Predictions of a model fitted to DFT for known or invented materials.

ML-HSE06 gives Cr4Mo4P23Tc4 (P1, No. 1) a predicted band gap including spin-orbit coupling of 0.18 eV.